Estimated by a model fitted to DFT

gallium nitride, Ba replacing Ga paired with Mg replacing Ga / estimated HSE06 / association energy (Ba_{Ga}⁰ + Mg_{Ga}⁻¹ ⇌ (Ba_{Ga}-Mg_{Ga})⁻¹, positive if bound) 0.36 eV
ferroelectric orthorhombic hafnium oxide, K replacing Hf paired with Mg replacing Hf / ML-predicted HSE06 / association energy (neutral defects, positive if bound) 1.86 eV
h-boron nitride, Be replacing B paired with Sc replacing B / estimated HSE06 / association energy (Be_{B}⁰ + Sc_{B}⁺¹ ⇌ (Be_{B}-Sc_{B})⁺¹, positive if bound) 1.3 eV
ordered Hf0.5Zr0.5O2 (space group Pc), Be at an interstitial site paired with H at an interstitial site, ordered alloy / ML-estimated HSE06 (remark: shallow levels aren't counted) / transition level ε(-1/+1) measured from the VBM 4.58 eV
magnesium oxide, C replacing Mg paired with Y replacing Mg / ML-estimated HSE06 (remark: shallow levels aren't counted) / transition level ε(-1/0) measured from the VBM 5.16 eV
cubic yttrium oxide, Ge replacing Y paired with Cu at an interstitial site / surrogate HSE06 (remark: shallow levels aren't counted) / transition level ε(+2/+3) measured from the VBM 1.88 eV
4H-SiC (space group P63mc), Cl on Si's site next to P on C's site / estimated HSE06 / association energy (E_F at the CBM, positive if bound) 2.13 eV
bulk 2H-molybdenum disulfide (space group P63/mmc), interstitial H diffusion, q=+1 / surrogate r2SCAN / migration barrier 0.54 eV
diamond cubic Si (space group Fd-3m), Au on Si's site next to F on Si's site / surrogate HSE06 / association energy (Au_{Si}⁻¹ + F_{Si}⁰ ⇌ (Au_{Si}-F_{Si})⁻¹, positive if bound) 2.17 eV
θ-alumina (space group C2/m), Br replacing O paired with N replacing O / surrogate HSE06 / association energy (Br_{O}⁺¹ + N_{O}⁻¹ ⇌ (Br_{O}-N_{O})⁰, positive if bound) 0.76 eV
ordered crystalline IGZO (space group P2/m), interstitial B diffusion, q=+1 / estimated r2SCAN / migration barrier 1.28 eV
bixbyite indium oxide (space group Ia-3), Ca replacing In paired with Li replacing In / ML-estimated HSE06 (remark: shallow levels aren't counted) / transition level ε(-2/-1) measured from the VBM 1.67 eV
α-quartz silica (space group P3221), Ca replacing Si paired with Cr at an interstitial site / ML-estimated HSE06 / association energy (E_F at the CBM, positive if bound) 0.31 eV
β-Ga2O3 (space group C2/m), Ag on Ga's site next to interstitial Cl / ML-predicted HSE06 (remark: shallow levels aren't counted) / transition level ε(0/+1) measured down from the CBM 3.02 eV
zinc oxide, Cl replacing O paired with Fe at an interstitial site / estimated HSE06 (remark: shallow levels aren't counted) / transition level ε(+2/+3) measured from the VBM 0.76 eV
monoclinic ZrO2 (space group P21/c), Si on Zr's site next to interstitial Zr / ML-HSE06 / association energy (Si_{Zr}⁰ + Zr_{i}⁰ ⇌ (Si_{Zr}-Zr_{i})⁰, positive if bound) 2.24 eV